Rough figures, taken from calculations and perturbed at random.

The predicted valence-band edge of Si0.5Ge0.5 above that of Si for the interface of Si0.5Ge0.5 grown on (111) silicon (remark: the alloy is an ordered stand-in), using approximate DFT-HSE06, is about 0.29 eV.
Based on approximate DFT-HSE06, the valence-band edge of GaAs above that of Ge for the interface of GaAs grown on (001) germanium is estimated at about -0.7 eV.
For reference, the approximate DFT-r2SCAN valence-band edge of InAs above that of GaSb for the InAs/GaSb(001) interface is -0.48 eV.
Question: For the interface of Si0.5Ge0.5 grown on (001) germanium (remark: the alloy is an ordered stand-in), what is the valence-band edge of Si0.5Ge0.5 above that of Ge in approximate DFT-HSE06? Answer: about -0.14 eV.
In the approximate DFT-r2SCAN description of the interface of In0.5Al0.5As on In0.5Ga0.5As(001), the valence-band edge of In0.5Al0.5As above that of In0.5Ga0.5As is -0.27 eV.
Turning to the interface of Si0.75Ge0.25 grown on (001) silicon (remark: the alloy is an ordered stand-in), the approximate DFT-HSE06 valence-band edge of Si0.75Ge0.25 above that of Si amounts to 0.37 eV.
